At the ML-r2SCAN level, CaGa₂Te₄(112) surface (I422, tetragonal) (from the bulk band edges) shows a VBM depth below vacuum of 5.41 eV.